P6/mmm TiB2(10-11) on P21/c CaTiSiO5(100) by ML-r²SCAN+rVV10 (remark: this method failed a lab check) → work of separation 1.19 J/m²
I-42d CuBS2(110) on Im-3 IrP3(110) by ML-r²SCAN+rVV10 (remark: this method failed a lab check) → work of separation 1.00 J/m²